Output of a DFT surrogate:

ML Bi2Te3 contacted by ZrC(100); ML-r²SCAN+rVV10; rigid work of separation: 0.5 J m⁻²
ML Bi2Se3 contacted by W(110); ML-r²SCAN+rVV10; rigid work of separation: 4.9 J m⁻²